Surrogate-model predictions

Compound & Theory & Work per unit area to separate the interface into two free surfaces [J m-2] \\
\hline
LaPt$_2$(111)/fcc Co(111) & ML-r2SCAN+rVV10 & 2.97 \\
Ti$_5$Te$_4$(110)/Be(0001) & ML-r2SCAN+rVV10 & 1.04 \\